Estimated by a model fitted to DFT

tetragonal Nb4O5(201) on a cubic Yb(111) substrate / surrogate r2SCAN+rVV10 / work of separation: 1.88 J/m²
α-V2C(110) on a monoclinic ScNbO4(010) substrate / surrogate r2SCAN+rVV10 (remark: this method failed a lab check: work of separation) / work of separation: 2.27 J/m²
tetragonal Cr5B3(101) on a tetragonal FePt(100) substrate / surrogate r2SCAN+rVV10 / work of separation: 5.08 J/m²
hexagonal Nb4AlC3(0001) on a perovskite NdScO3(100) substrate / surrogate r2SCAN+rVV10 (remark: this method failed a lab check: work of separation) / work of separation: 2.21 J/m²
orthorhombic LaAsTe(100) on a tetragonal Ba2SnO4(001) substrate / surrogate r2SCAN+rVV10 / work of separation: 0.96 J/m²
delafossite PtCoO2(01-12) on a cubic Ti2C(110) substrate / surrogate r2SCAN+rVV10 / work of separation: 3.79 J/m²
cubic Fe4N(100) on a C15 HfMo2(100) substrate / surrogate r2SCAN+rVV10 / work of separation: 4.94 J/m²
delafossite PtCoO2(01-12) on a tetragonal Bi2O2Te(103) substrate / surrogate r2SCAN+rVV10 (remark: this method failed a lab check: work of separation) / work of separation: 1.14 J/m²
R-3m LiPb(01-12) on I4/mcm Mo5Si3(110) / surrogate r2SCAN+rVV10 / work of separation: 2.03 J/m²
fcc Au(100) on a hexagonal LaSeF(10-14) substrate / surrogate r2SCAN+rVV10 (remark: this method failed a lab check: work of separation) / work of separation: 1.05 J/m²
La(111) bonded to B-type pentoxide-structured Ta2O5(100) / surrogate r2SCAN+rVV10 (remark: this method failed a lab check: a work of adhesion's change between two substrates) / work of separation: 1.7 J/m²
hexagonal Na3As(0001) on a chalcopyrite CaGeN2(110) substrate / surrogate r2SCAN+rVV10 / work of separation: 0.57 J/m²
CuZn(110) bonded to Fe2P-structured Pd2Si(11−21) / surrogate r2SCAN+rVV10 (remark: this method has passed no lab check, and failed one on pairs that react) / work of separation: 2.69 J/m²
Pm-3m FeRh(100) on P-3m1 MgCl2(0001) / surrogate r2SCAN+rVV10 (remark: this method failed a lab check: work of separation) / work of separation: 0.47 J/m²
C15 YPt2(111) on an orthorhombic Ag2SeO4(001) substrate / surrogate r2SCAN+rVV10 (remark: this method failed a lab check: work of separation) / work of separation: 2.83 J/m²
hexagonal Nb3Se4(10-10) on a tetragonal TiGa3(112) substrate / surrogate r2SCAN+rVV10 / work of separation: 1.57 J/m²